Estimates from a network trained on simulations for possibly hypothetical materials:

Calculations on InAs$_{1-x}$P$_{x}$ (x = 0.375)/In$_{x}$Al$_{1-x}$Sb (x = 0.5625) grown on InAs(001) with ML-HSE06 + spin-orbit coupling (remark: this method failed a lab check) yield a valence-band offset (InAs$_{0.625}$P$_{0.375}$ minus In$_{0.5625}$Al$_{0.4375}$Sb) of -0.72 eV.
Calculations on In$_{x}$Ga$_{1-x}$As (x = 0.75)/In$_{x}$Al$_{1-x}$As (x = 0.5625) grown on InAs(001) with ML-HSE06 + spin-orbit coupling (remark: this method failed a lab check) yield a valence-band offset (In$_{0.75}$Ga$_{0.25}$As minus In$_{0.5625}$Al$_{0.4375}$As) of 0.17 eV.
With ML-HSE06 + spin-orbit coupling, we obtain for GaP/In0.875Al0.125P on AlAs0.25Sb0.75(110) (remark: this method failed a lab check) a valence-band offset (GaP minus In$_{0.875}$Al$_{0.125}$P) of 0.37 eV.
With ML-HSE06 + spin-orbit coupling, we obtain for CdTe/Zn$_{0.125}$Cd$_{0.875}$Se$_{0.25}$Te$_{0.75}$ grown on Cd$_{0.5}$Mg$_{0.5}$Te(001) (remark: this method failed a lab check) a valence-band offset (CdTe minus Zn$_{0.125}$Cd$_{0.875}$Se$_{0.25}$Te$_{0.75}$) of 0.05 eV.
With ML-HSE06 + spin-orbit coupling, we obtain for In$_{x}$Ga$_{1-x}$As (x = 0.5625)/In$_{0.75}$Al$_{0.1875}$Ga$_{0.0625}$As grown on GaSb(001) (remark: this method failed a lab check) a valence-band offset (In$_{0.5625}$Ga$_{0.4375}$As minus In$_{0.75}$Al$_{0.1875}$Ga$_{0.0625}$As) of 0.16 eV.
Calculations on InAs$_{1-x}$P$_{x}$ (x = 0.75)/Zn$_{0.125}$Mg$_{0.875}$S$_{0.125}$Se$_{0.875}$ grown on InP(001) with ML-HSE06 + spin-orbit coupling (remark: this method failed a lab check) yield a valence-band offset (InAs$_{0.25}$P$_{0.75}$ minus Zn$_{0.125}$Mg$_{0.875}$S$_{0.125}$Se$_{0.875}$) of 1.41 eV.
Calculations on In$_{0.8125}$Al$_{0.125}$Ga$_{0.0625}$As/InAs$_{1-x}$Sb$_{x}$ (x = 0.125) grown on InAs(110) with ML-HSE06 + spin-orbit coupling (remark: this method failed a lab check) yield a valence-band offset (In$_{0.8125}$Al$_{0.125}$Ga$_{0.0625}$As minus InAs$_{0.875}$Sb$_{0.125}$) of -0.20 eV.
Calculations on Al$_{x}$Ga$_{1-x}$As (x = 0.25)/InP grown on GaAs(110) with ML-HSE06 + spin-orbit coupling (remark: this method failed a lab check) yield a valence-band offset (Al$_{0.25}$Ga$_{0.75}$As minus InP) of 0.08 eV.
Calculations on Hg$_{x}$Zn$_{1-x}$Se (x = 0.3125)/In$_{0.125}$Al$_{0.4375}$Ga$_{0.4375}$Sb grown on InP(110) with ML-HSE06 + spin-orbit coupling (remark: this method failed a lab check) yield a valence-band offset (Hg$_{0.3125}$Zn$_{0.6875}$Se minus In$_{0.125}$Al$_{0.4375}$Ga$_{0.4375}$Sb) of -1.37 eV.
With ML-HSE06 + spin-orbit coupling, we obtain for In$_{0.375}$Ga$_{0.625}$As$_{0.8125}$Sb$_{0.1875}$/In$_{x}$Ga$_{1-x}$As (x = 0.5) grown on GaAs(110) (remark: this method failed a lab check) a valence-band offset (In$_{0.375}$Ga$_{0.625}$As$_{0.8125}$Sb$_{0.1875}$ minus In$_{0.5}$Ga$_{0.5}$As) of 0.27 eV.
Calculations on In$_{x}$Al$_{1-x}$P (x = 0.375)/In$_{x}$Al$_{1-x}$As (x = 0.375) grown on GaAs(001) with ML-HSE06 + spin-orbit coupling (remark: this method failed a lab check) yield a valence-band offset (In$_{0.375}$Al$_{0.625}$P minus In$_{0.375}$Al$_{0.625}$As) of -0.62 eV.
With ML-HSE06 + spin-orbit coupling, we obtain for In$_{0.6875}$Ga$_{0.3125}$As$_{0.3125}$P$_{0.6875}$/InAs grown on Zn$_{0.75}$Cd$_{0.25}$Se(001) (remark: this method failed a lab check) a valence-band offset (In$_{0.6875}$Ga$_{0.3125}$As$_{0.3125}$P$_{0.6875}$ minus InAs) of -0.50 eV.
With ML-HSE06 + spin-orbit coupling, we obtain for Zn$_{x}$Cd$_{1-x}$Se (x = 0.375)/In$_{0.125}$Al$_{0.6875}$Ga$_{0.1875}$As$_{0.6875}$Sb$_{0.3125}$ grown on InP(001) (remark: this method failed a lab check) a valence-band offset (Zn$_{0.375}$Cd$_{0.625}$Se minus In$_{0.125}$Al$_{0.6875}$Ga$_{0.1875}$As$_{0.6875}$Sb$_{0.3125}$) of -0.90 eV.
With ML-HSE06 + spin-orbit coupling, we obtain for Si$_{1-x}$Ge$_{x}$ (x = 0.875)/MgS grown on GaAs(110) (remark: this method failed a lab check) a valence-band offset (Si$_{0.125}$Ge$_{0.875}$ minus MgS) of 2.54 eV.
With ML-HSE06 + spin-orbit coupling, we obtain for Al0.1875Ga0.8125As0.8125P0.1875/Si0.625Ge0.375 on Ge(110) (remark: this method failed a lab check) a valence-band offset (Al$_{0.1875}$Ga$_{0.8125}$As$_{0.8125}$P$_{0.1875}$ minus Si$_{0.625}$Ge$_{0.375}$) of -0.33 eV.
With ML-HSE06 + spin-orbit coupling, we obtain for In$_{x}$Ga$_{1-x}$As (x = 0.6875)/MgS$_{0.375}$Se$_{0.3125}$Te$_{0.3125}$ grown on MgS$_{0.5}$Se$_{0.5}$(110) (remark: this method failed a lab check) a valence-band offset (In$_{0.6875}$Ga$_{0.3125}$As minus MgS$_{0.375}$Se$_{0.3125}$Te$_{0.3125}$) of 1.23 eV.
With ML-HSE06 + spin-orbit coupling, we obtain for Al$_{x}$Ga$_{1-x}$As (x = 0.375)/GaAs$_{1-x}$P$_{x}$ (x = 0.75) grown on In$_{0.0625}$Al$_{0.9375}$P(110) (remark: this method failed a lab check) a valence-band offset (Al$_{0.375}$Ga$_{0.625}$As minus GaAs$_{0.25}$P$_{0.75}$) of 0.33 eV.
Calculations on Si$_{1-x}$Ge$_{x}$ (x = 0.15625)/Si$_{0.4375}$Ge$_{0.5}$Sn$_{0.0625}$ grown on Si(001) with ML-HSE06 + spin-orbit coupling (remark: this method failed a lab check) yield a valence-band offset (Si$_{0.84375}$Ge$_{0.15625}$ minus Si$_{0.4375}$Ge$_{0.5}$Sn$_{0.0625}$) of -0.58 eV.
With ML-HSE06 + spin-orbit coupling, we obtain for ZnSe$_{1-x}$Te$_{x}$ (x = 0.6875)/Hg$_{0.25}$Zn$_{0.75}$S$_{0.0625}$Se$_{0.0625}$Te$_{0.875}$ grown on AlSb(110) (remark: this method failed a lab check) a valence-band offset (ZnSe$_{0.3125}$Te$_{0.6875}$ minus Hg$_{0.25}$Zn$_{0.75}$S$_{0.0625}$Se$_{0.0625}$Te$_{0.875}$) of -0.17 eV.
Calculations on Mg$_{x}$Zn$_{1-x}$O (x = 0.375)/Mg$_{x}$Zn$_{1-x}$O (x = 0.125) grown on Mg$_{0.375}$Zn$_{0.625}$O(0001) with ML-HSE06 + spin-orbit coupling (remark: this method failed a lab check) yield a valence-band offset (Mg$_{0.375}$Zn$_{0.625}$O minus Mg$_{0.125}$Zn$_{0.875}$O) of -0.24 eV.
Calculations on InAs0.0625P0.9375/GaAs on GaAs(001) with ML-HSE06 + spin-orbit coupling (remark: this method failed a lab check) yield a valence-band offset (InAs$_{0.0625}$P$_{0.9375}$ minus GaAs) of -0.23 eV.
With ML-HSE06 + spin-orbit coupling, we obtain for Si$_{0.6875}$Ge$_{0.1875}$Sn$_{0.125}$/Si$_{1-x}$Ge$_{x}$ (x = 0.6875) grown on Si(110) (remark: this method failed a lab check) a valence-band offset (Si$_{0.6875}$Ge$_{0.1875}$Sn$_{0.125}$ minus Si$_{0.3125}$Ge$_{0.6875}$) of -0.06 eV.
With ML-HSE06 + spin-orbit coupling, we obtain for In$_{x}$Ga$_{1-x}$As (x = 0.625)/GaAs$_{1-x}$Sb$_{x}$ (x = 0.375) grown on AlAs$_{0.6875}$Sb$_{0.3125}$(001) (remark: this method failed a lab check) a valence-band offset (In$_{0.625}$Ga$_{0.375}$As minus GaAs$_{0.625}$Sb$_{0.375}$) of -0.26 eV.
Calculations on In0.625Al0.375As0.375P0.625/GaAs0.875Sb0.125 on Ge(110) with ML-HSE06 + spin-orbit coupling (remark: this method failed a lab check) yield a valence-band offset (In$_{0.625}$Al$_{0.375}$As$_{0.375}$P$_{0.625}$ minus GaAs$_{0.875}$Sb$_{0.125}$) of -0.52 eV.